Machine-learning estimates for known or invented materials.

formula; space group; case; theory; remark; formation energy at the VBM for charge state 0 [eV]
BaZn3Ga8Se4S12; Cccm; selenium self-interstitial, under the most favorable growth conditions for the defect; ML-r2SCAN+rVV10 with HSE06 band edges; further charges may be stable; 1.6
WSeS; P-6m2; tungsten vacancy, under the most favorable growth conditions for the defect; ML-r2SCAN+rVV10 with HSE06 band edges; further charges may be stable; 3.5
NbS3; P-1; Cl on S's site, in the growth that favours it most; ML-r2SCAN+rVV10 with HSE06 band edges; further charges may be stable; 1.1
AlAs; F-43m; germanium at the arsenic position, under the most favorable growth conditions for the defect; ML-r2SCAN with HSE06 band edges; further charges may be stable; 1.1
RaAg2Te2; Pnma; tellurium vacancy, under the most favorable growth conditions for the defect; ML-r2SCAN with HSE06 band edges; further charges may be stable; 2.0
TeS2; C2; interstitial hydrogen, under the most favorable growth conditions for the defect; ML-r2SCAN+rVV10 with HSE06 band edges; further charges may be stable; 1.6
Cu6Zn3Sn3Se4S8; Cm; nitrogen at the sulfur position, under the most favorable growth conditions for the defect; ML-r2SCAN with HSE06 band edges; further charges may be stable; 3.1
BiGaTe3; R3m; gallium-on-bismuth antisite defect, under the most favorable growth conditions for the defect; ML-r2SCAN+rVV10 with HSE06 band edges; further charges may be stable; 0.3
BaMgSn4S6; P1; tin vacancy, under the most favorable growth conditions for the defect; ML-r2SCAN with HSE06 band edges; further charges may be stable; 1.5
K3AlAs2; P-1; potassium self-interstitial, under the most favorable growth conditions for the defect; ML-r2SCAN+rVV10 with HSE06 band edges; further charges may be stable; 0.8
BeSe; F-43m; Mg on Be's site, in the growth that favours it most; ML-r2SCAN with HSE06 band edges; further charges may be stable; 0.9
ordered Ga2CSe0.5S0.5; I-4; holmium at the gallium position, under the most favorable growth conditions for the defect; ML-r2SCAN with HSE06 band edges; further charges may be stable; 2.8
Ga7LaP8; F-43m; magnesium at the lanthanum position, under the most favorable growth conditions for the defect; ML-r2SCAN+rVV10 with HSE06 band edges; further charges may be stable; 1.4
Lu3Ga5O12; Ia-3d; Cr on Ga's site, in the growth that favours it most; ML-r2SCAN with HSE06 band edges; further charges may be stable; 0.8
ZnSnF6; R-3; oxygen at the fluorine position, under the most favorable growth conditions for the defect; ML-r2SCAN with HSE06 band edges; further charges may be stable; 2.0
BaCuSeF; P4/nmm; arsenic at the fluorine position, under the most favorable growth conditions for the defect; ML-r2SCAN with HSE06 band edges; further charges may be stable; 3.9